According to ML-r2SCAN+rVV10, amorphous Al0.41Si0.31Hf0.28O0.974N0.548 (remark: a learned potential made the glass) has an E of 158 GPa.

At the ML-r2SCAN with HSE06's shift level, amorphous Si0.82Ba0.18O1.463N0.238 (remark: a learned potential made the glass; this method failed a lab check) shows an estimated band gap energy by the Tauc method of 5.7 eV.

According to ML-HSE06, ordered Hg0.5Cd0.5BeO2 [I-42m] has an estimated band-gap energy of 1.9 eV.

At the ML-r2SCAN+rVV10 level, Sn3PoSe4 [P4212] shows a B0 of 33 GPa.